## CaY$_{2}$Ir$_{3}$ (P4/mmm, tetragonal)
ML-r2SCAN results
bulk resistivity × electron mean free path: 12 ×10⁻¹⁶ Ω m²

## BaSr$_{2}$Al$_{6}$SnPt$_{7}$ (R3m, rhombohedral)
ML-r2SCAN results
bulk resistivity × electron mean free path: 19 ×10⁻¹⁶ Ω m²

## Sc2AlO (R3m)
ML-r2SCAN results
bulk resistivity × electron mean free path: 19 ×10⁻¹⁶ Ω m²

## Er$_{3}$Sc$_{42}$Ti$_{2}$In (P2$_{1}$, monoclinic)
ML-r2SCAN results
bulk resistivity × electron mean free path: 47 ×10⁻¹⁶ Ω m²

## Mg12Al2Zn3NiPt6 (P-4)
ML-r2SCAN results
bulk resistivity × electron mean free path: 16 ×10⁻¹⁶ Ω m²

## Y$_{9}$Be$_{4}$B$_{8}$Te$_{2}$Ir (Pmmn, orthorhombic)
ML-r²SCAN+rVV10 results
bulk resistivity × electron mean free path: 34 ×10⁻¹⁶ Ω m²

## La$_{6}$Fe$_{4}$Cu$_{5}$O$_{24}$ (C2/m, monoclinic)
ML-r2SCAN results
bulk resistivity × electron mean free path: 64 ×10⁻¹⁶ Ω m²

## Zn$_{2}$Sc$_{3}$Ge (P6$_{3}$/mmc, hexagonal)
ML-r2SCAN results
bulk resistivity × electron mean free path: 21 ×10⁻¹⁶ Ω m²

## VBe2 (P6/mmm)
ML-r2SCAN results
bulk resistivity × electron mean free path: 13 ×10⁻¹⁶ Ω m²

## TaPtAs2 (F-43m)
ML-r2SCAN results
bulk resistivity × electron mean free path: 15 ×10⁻¹⁶ Ω m²

## Sr3Pd3Ag8 (Immm)
ML-r2SCAN results
bulk resistivity × electron mean free path: 21 ×10⁻¹⁶ Ω m²

## LaYNi2 (Pmc21)
ML-r2SCAN results
bulk resistivity × electron mean free path: 21 ×10⁻¹⁶ Ω m²

## Sr$_{2}$Ir$_{3}$CuGa$_{4}$ (P$\bar{4}$m2, tetragonal)
ML-r2SCAN results
bulk resistivity × electron mean free path: 16 ×10⁻¹⁶ Ω m²

## YMn₂Rh₂B₄ (P4₂mc)
ML-r2SCAN results
bulk resistivity × electron mean free path: 31 ×10⁻¹⁶ Ω m²

## Sr$_{2}$Mg$_{5}$Cu$_{5}$ (Pmmm, orthorhombic)
ML-r2SCAN results
bulk resistivity × electron mean free path: 13 ×10⁻¹⁶ Ω m²

## SrIn5Mg2 (C2)
ML-r2SCAN results
bulk resistivity × electron mean free path: 20 ×10⁻¹⁶ Ω m²

## Ba2Ni18BP9 (Pm-3m)
ML-r2SCAN results
bulk resistivity × electron mean free path: 19 ×10⁻¹⁶ Ω m²

## Ni$_{2}$Pd$_{2}$Si$_{5}$ (C2/m, monoclinic)
ML-r2SCAN results
bulk resistivity × electron mean free path: 17 ×10⁻¹⁶ Ω m²

## ScZnAl (P63/mmc)
ML-r2SCAN results
bulk resistivity × electron mean free path: 12 ×10⁻¹⁶ Ω m²

## LaRh$_{2}$Bi$_{2}$ (P4/nmm, tetragonal)
ML-r2SCAN results
bulk resistivity × electron mean free path: 18 ×10⁻¹⁶ Ω m²

## Y$_{3}$MgSc$_{2}$Rh$_{6}$ (P1, triclinic)
ML-r2SCAN results
bulk resistivity × electron mean free path: 18 ×10⁻¹⁶ Ω m²

## Pt$_{2}$Sn (C2/m, monoclinic)
ML-r2SCAN results
bulk resistivity × electron mean free path: 14 ×10⁻¹⁶ Ω m²

## Ca12MgAg5 (Immm)
ML-r2SCAN results
bulk resistivity × electron mean free path: 25 ×10⁻¹⁶ Ω m²

## Sc$_{2}$Si$_{3}$Ag$_{3}$ (P6$_{3}$/mmc, hexagonal)
ML-r2SCAN results
bulk resistivity × electron mean free path: 23 ×10⁻¹⁶ Ω m²